Interstitial Zn in AgSbSe in Pnma was studied in an ML model of the study of a defect (r2SCAN+rVV10, against HSE06's band edges) (remark: further charges may be stable), where its E_form (mid-gap Fermi level, growth conditions favoring the defect) equals 1.98 eV.

Zn on Si's site in K2Ba9Zn4SiO16 in P1 (in the growth that favours it most) was studied in ML-r2SCAN with HSE06 band edges (remark: further charges may be stable), where its defect formation energy at mid-gap equals -0.17 eV.

Within ML-r2SCAN with HSE06 band edges, a Pt substitutional on Al in ordered Ga₀.₇₅Al₀.₂₅N in P-43m, #215 (under the most favorable growth conditions for the defect) (remark: further charges may be stable) is found to have a defect formation energy at mid-gap of 6.85 eV.

A S substitutional on Se in CdZn₂Se₃ in Cc, #9 was studied in an ML model of the study of a defect (r2SCAN+rVV10, against HSE06's band edges, with one trapped carrier's self-interaction removed) (remark: further charges may be stable), where its E_form (mid-gap Fermi level, growth conditions favoring the defect) equals 0.09 eV.

Within ML-r2SCAN with HSE06 band edges, an O substitutional on As in rhodium diarsenide in P2₁/c, #14 (under the most favorable growth conditions for the defect) (remark: further charges may be stable) is found to have a defect formation energy at mid-gap of 1.67 eV.

Within ML-r2SCAN+rVV10 with HSE06 band edges, Hg vacancy in AgHg2BS4 in I-42m (in the growth that favours it most) (remark: further charges may be stable) is found to have a defect formation energy at mid-gap of 1.13 eV.

Within ML-r2SCAN with HSE06 band edges, Ga on Nb's site in Ba2TbNbO6 in Fm-3m (in the growth that favours it most) (remark: further charges may be stable) is found to have a defect formation energy at mid-gap of -0.47 eV.

Within ML-r2SCAN with HSE06 band edges, a vacant Ga site in YGa₃O₆ in Ibam, #72 (under the most favorable growth conditions for the defect) (remark: further charges may be stable) is found to have a defect formation energy at mid-gap of 4.06 eV.

Er on Cd's site in CdHfF6 in R-3 (in the growth that favours it most) was studied in ML-r2SCAN with HSE06 band edges (remark: further charges may be stable), where its defect formation energy at mid-gap equals -1.15 eV.

Within an ML model of the study of a defect (r2SCAN, against HSE06's band edges), interstitial F in CaTiO3 in Pbam (remark: further charges may be stable) is found to have an E_form (mid-gap Fermi level, growth conditions favoring the defect) of 2.60 eV.

Within ML-r2SCAN with HSE06 band edges, a Ba substitutional on Cs in Cs₉Ni₂Zn₄O₁₄ in C2/m, #12 (under the most favorable growth conditions for the defect) (remark: further charges may be stable) is found to have a defect formation energy at mid-gap of 0.11 eV.

A F substitutional on O in Sr₄NaAuO₆ in Cmcm, #63 (under the most favorable growth conditions for the defect) was studied in ML-r2SCAN with HSE06 band edges (remark: further charges may be stable), where its defect formation energy at mid-gap equals 1.34 eV.

A Co substitutional on Ga in gallium monoarsenide in F-43m, #216 (under the most favorable growth conditions for the defect) was studied in ML-r2SCAN with HSE06 band edges (remark: further charges may be stable), where its defect formation energy at mid-gap equals 0.76 eV.

Within an ML model of the study of a defect (r2SCAN+rVV10, against HSE06's band edges), an Ag substitutional on Al in ScAlSe₃ in C2/m, #12 (remark: further charges may be stable) is found to have an E_form (mid-gap Fermi level, growth conditions favoring the defect) of 0.82 eV.

Within ML-r2SCAN+rVV10 with HSE06 band edges, a vacant Ag site in Ag₂CdSnTe₄ in P-1, #2 (under the most favorable growth conditions for the defect) (remark: further charges may be stable) is found to have a defect formation energy at mid-gap of 0.23 eV.

A N substitutional on O in lithium orthoantimonate in C2/c, #15 (under the most favorable growth conditions for the defect) was studied in ML-r2SCAN with HSE06 band edges (remark: further charges may be stable), where its defect formation energy at mid-gap equals 3.07 eV.

Al on Cu's site in AgCuS in Pnma (in the growth that favours it most) was studied in ML-r2SCAN with HSE06 band edges (remark: further charges may be stable), where its defect formation energy at mid-gap equals 2.60 eV.

Within ML-r2SCAN with HSE06 band edges, a Cl substitutional on O in Ca₂BiVO₆ in Cmc2₁, #36 (under the most favorable growth conditions for the defect) (remark: further charges may be stable) is found to have a defect formation energy at mid-gap of 1.55 eV.

Cl at an interstitial site in zinc metagermanate in R-3, #148 was studied in an ML model of the study of a defect (r2SCAN, against HSE06's band edges) (remark: further charges may be stable), where its E_form (mid-gap Fermi level, growth conditions favoring the defect) equals 6.32 eV.

Within ML-r2SCAN+rVV10 with HSE06 band edges, a Sb-on-K antisite defect in K₃SbSe₃ in P2₁3, #198 (under the most favorable growth conditions for the defect) (remark: further charges may be stable) is found to have a defect formation energy at mid-gap of 1.21 eV.

A native Bi interstitial in Bi₃LuO₆ in R-3, #148 (under the most favorable growth conditions for the defect) was studied in ML-r2SCAN with HSE06 band edges (remark: further charges may be stable), where its defect formation energy at mid-gap equals 2.54 eV.

A Hf substitutional on Ag in AgGeSbO₅ in C2/c, #15 (under the most favorable growth conditions for the defect) was studied in ML-r2SCAN with HSE06 band edges (remark: further charges may be stable), where its defect formation energy at mid-gap equals 1.27 eV.

Within ML-r2SCAN with HSE06 band edges, In on Zr's site in CaZrV2O8 in I-4m2 (in the growth that favours it most) (remark: further charges may be stable) is found to have a defect formation energy at mid-gap of 1.57 eV.

Within ML-r2SCAN with HSE06 band edges, F on S's site in SiS2 in P21/c (in the growth that favours it most) (remark: further charges may be stable) is found to have a defect formation energy at mid-gap of 1.60 eV.